formula  symmetry  method  remark  result
InSb/Cd0.875Mg0.125Se0.25Te0.75 heterojunction (substrate: CdTe(001))  -  ML-HSE06 with spin–orbit coupling  this method failed a lab check  valence band offset (first layer relative to the second layer) 0.83 eV
PtSr on amorphous HfO2  -  ML-r2SCAN  a learned potential made the glass  work of separation with slabs frozen at the interface geometry 2.18 J/m²
AgBiS2  Fd-3m  ML-r²SCAN+rVV10  -  estimated bandgap energy 1.03 eV
melt-quenched amorphous Si20.7Ca6.7P5.3Y2.5O64.9  -  ML-r²SCAN+rVV10  a learned potential made the glass  Young modulus 64 GPa